{"formula": "CsCu7NiS7", "sg": "P4/mmm, No. 123", "xc": "ML-r2SCAN meta-GGA", "ΔH_f [eV/atom]": -0.40}